Surrogate-model predictions

surrogate HSE06 predicts that a complex of a single Co interstitial and substitutional Mg on the Hf site at nearest-neighbour separation in m-HfO2 has a E_B (neutral) of 6.05 eV.

ML-estimated HSE06 gives a nearest-neighbor pair of Mg at a Si site and substitutional B on the Si sublattice in 4H-SiC a binding energy for E_F pinned at the valence band's top of 0.71 eV.

ML-HSE06 predicts that the nearest-neighbour configuration of Na at a site normally held by Al and the Be_Al substitutional defect in alpha-Al2O3 has a binding energy of the -3 complex of -0.78 eV.

surrogate HSE06 gives hafnium in place of one gallium atom paired with manganese in place of one gallium atom in wurtzite GaN a binding energy for all-neutral constituents of 2.22 eV.

surrogate HSE06 predicts that the nearest-neighbour pair of the C interstitial and interstitial Li in silicon has an energy gain upon C_i(-1) + Li_i(+1) → C_i–Li_i(0) of 1.21 eV.